Estimates for ideal, clean interfaces

Task: estimate the ML-predicted r²SCAN+rVV10 result for tetragonal Ti5Se4(110) grown on tetragonal potassium tetrachloroplatinate (001) (remark: this method failed a lab check: work of separation).
Answer: ideal work of separation 0.6 J m⁻²

Q: What does ML-predicted r²SCAN+rVV10 give for titanium disilicide (111) [Fddd] grown on tetragonal iron palladium (001)?
A: The ideal work of separation is 4.3 J m⁻².

Q: What does ML-predicted r²SCAN+rVV10 give for cubic MgAu(110) grown on hexagonal cadmium selenide (10-10) (remark: this method failed a lab check: work of separation)?
A: The ideal work of separation is 0.9 J m⁻².

Q: What does ML-predicted r²SCAN+rVV10 give for P63/mmc Lu(10-10) on P-3m1 CaZn2P2(0001) (remark: this method failed a lab check: work of separation)?
A: The ideal work of separation is 2.3 J m⁻².

Q: What does ML-predicted r²SCAN+rVV10 give for fcc copper(110) grown on orthorhombic cobalt digermanide (111)?
A: The ideal work of separation is 2.8 J m⁻².

Q: What does ML-predicted r²SCAN+rVV10 give for P4/mmm CuAu(101) on I-42d ZnSnAs2(101) (remark: this method failed a lab check: work of separation)?
A: The ideal work of separation is 1.2 J m⁻².

Task: estimate the ML-predicted r²SCAN+rVV10 result for orthorhombic platinum silicide (100) grown on bcc chromium(100).
Answer: ideal work of separation 3.6 J m⁻²

Task: estimate the ML-predicted r²SCAN+rVV10 result for the interface between nickel monoaluminide (110) and Mo-terminated trimolybdenum silicide (001) (remark: this method has passed no lab check, and failed one on pairs that react).
Answer: ideal work of separation 3.3 J m⁻²

Task: estimate the ML-predicted r²SCAN+rVV10 result for C15 HfMo2(111) grown on hexagonal zirconium diboride (0001).
Answer: ideal work of separation 7.8 J m⁻²

Task: estimate the ML-predicted r²SCAN+rVV10 result for antifluorite dirhodium phosphide (100) grown on orthorhombic CaAg(001).
Answer: ideal work of separation 3 J m⁻²

Task: estimate the ML-predicted r²SCAN+rVV10 result for I41md TaAs(001) on P4/mmm FePt(001).
Answer: ideal work of separation 4.9 J m⁻²

Task: estimate the ML-predicted r²SCAN+rVV10 result for Fm-3m Al(111) on F-43m GaP(111)B (remark: this method failed a lab check: work of separation).
Answer: ideal work of separation 1.5 J m⁻²

Q: What does ML-predicted r²SCAN+rVV10 give for fcc aluminum(111) grown on monoclinic hafnium trisulfide (001) (remark: this method failed a lab check: work of separation)?
A: The ideal work of separation is 0.7 J m⁻².

Q: What does ML-predicted r²SCAN+rVV10 give for bcc tantalum(110) grown on thortveitite-type indium disilicate (010) (remark: this method failed a lab check: work of separation)?
A: The ideal work of separation is 2.9 J m⁻².

Q: What does ML-predicted r²SCAN+rVV10 give for monoclinic niobium ditelluride (20-1) grown on α-MoGe2(101)?
A: The ideal work of separation is 1.1 J m⁻².

Task: estimate the ML-predicted r²SCAN+rVV10 result for CsCl-type SmRh(100) grown on cubic Pd3Sn(111).
Answer: ideal work of separation 3.2 J m⁻²

Task: estimate the ML-predicted r²SCAN+rVV10 result for cubic PdCu3(100) grown on rhombohedral gallium oxide (01-12) (remark: this method failed a lab check: work of separation).
Answer: ideal work of separation 1.7 J m⁻²

Task: estimate the ML-predicted r²SCAN+rVV10 result for Fm-3m Pd(110) on Fm-3m ZrN(100).
Answer: ideal work of separation 3.2 J m⁻²

Task: estimate the ML-predicted r²SCAN+rVV10 result for tetragonal Y2BiO2(101) grown on tetragonal HfSiS(001).
Answer: ideal work of separation 0.7 J m⁻²

Task: estimate the ML-predicted r²SCAN+rVV10 result for tetragonal tin dioxide (100) grown on cubic cesium fluoride (100).
Answer: ideal work of separation 0.4 J m⁻²

Q: What does ML-predicted r²SCAN+rVV10 give for hexagonal zirconium(10-11) grown on rhombohedral indium fluoride (10-14) (remark: this method failed a lab check: work of separation)?
A: The ideal work of separation is 3.9 J m⁻².

Q: What does ML-predicted r²SCAN+rVV10 give for cubic potassium magnesium fluoride (100) grown on cubic aluminum phosphide (110)?
A: The ideal work of separation is 0.7 J m⁻².

Q: What does ML-predicted r²SCAN+rVV10 give for rock-salt indium monotelluride (111) grown on fcc silver(111)?
A: The ideal work of separation is 1.3 J m⁻².

Task: estimate the ML-predicted r²SCAN+rVV10 result for Fm-3m Cs2GeF6(111) on I41/amd LuVO4(100).
Answer: ideal work of separation 0.2 J m⁻²